These calculated values have been blurred a little, so none is exact

Task: estimate the approximate HSE06 result for a substitutional O impurity at the C site in 4H-carborundum in P6₃mc.
Answer: transition level ε(+2/+1) measured from the VBM 2.31 eV

Task: estimate the approximate HSE06 result for a substitutional Ti impurity at the Hf site next to a substitutional Y impurity at the Hf site in ferroelectric orthorhombic hafnium dioxide.
Answer: transition level ε(-1/-2) measured from the VBM 4.25 eV

Q: What does approximate r2SCAN give for migration of the Br interstitial in zinc(II) oxide (q = +1) (remark: In r2SCAN a form with the displaced host atom further from the guest, or the host further rearranged, lies up to 0.2 eV below the lowest compact form)?
A: The migration barrier in the (0 0 1) plane is 0.9 eV.

Task: estimate the approximate HSE06 result for a substitutional Cl impurity at the O site next to a substitutional Y impurity at the Al site in alpha-aluminium oxide.
Answer: transition level ε(+2/+1) measured from the VBM -0.13 eV

Task: estimate the approximate HSE06 result for Ca on Zr's site next to a vacancy of O in monoclinic ZrO2 in P21/c.
Answer: Eb for (Ca_Zr-V_O)[0] from Ca_Zr[-2] + V_O[+2] (isolated defects minus complex) 1.55 eV

Task: estimate the approximate HSE06 result for S on a lattice site next to Zn on a lattice site in elemental silicon.
Answer: Eb for (S_Si-Zn_Si)[+1] from S_Si[+2] + Zn_Si[-1] (isolated defects minus complex) 2.19 eV

Task: estimate the approximate r2SCAN result for migration of the Fe interstitial in bixbyite scandium(III) oxide (q = +1, unpaired electrons: 3).
Answer: E_mig for 3D diffusion 1.43 eV

Task: estimate the approximate HSE06 result for a Si antisite on the N site next to a Si antisite on the N site in beta-trisilicon tetranitride in P6₃/m (remark: Si_N–Si_N(-4) may not be converged; some electrons of Si_N–Si_N(-4) may be the host's own).
Answer: transition level ε(-2/-4) measured from the VBM 5.33 eV

Task: estimate the approximate HSE06 result for a substitutional Ge impurity at the Si site next to a vacancy on the Si sublattice in α-quartz silicon dioxide in P3₂21 (remark: Ge_Si–v_Si(-1) may not be converged; Ge_Si–v_Si(-2) can rearrange into a lower defect; Ge_Si–v_Si(-2) may not be converged; Ge_Si–v_Si can rearrange into a lower defect).
Answer: transition level ε(-1/-2) measured down from the CBM 3.2 eV

Q: What does approximate HSE06 give for a substitutional Mg impurity at the In site next to a substitutional Zr impurity at the In site in bixbyite indium sesquioxide in Ia-3?
A: The transition level ε(+1/0) measured from the VBM is 0.29 eV.

Task: estimate the approximate HSE06 result for a substitutional La impurity at the Sr site next to a vacancy on the Ti sublattice in tetragonal strontium titanium oxide in I4/mcm (remark: sensitive to the host's soft mode; the perfect host can distort, which the reference lacks; the host may rearrange around La_Sr–v_Ti(0); La_Sr–v_Ti can rearrange into a lower defect; the host may rearrange around v_Ti(0); v_Ti can rearrange into a lower defect).
Answer: Eb for neutral pair from neutral constituents (isolated defects minus complex) 1.67 eV

Q: What does approximate HSE06 give for a substitutional Hf impurity at the Al site next to a substitutional S impurity at the N site in aluminium nitride?
A: The Eb for (Hf_Al-S_N)[+1] from Hf_Al[0] + S_N[+1] (isolated defects minus complex) is 0.15 eV.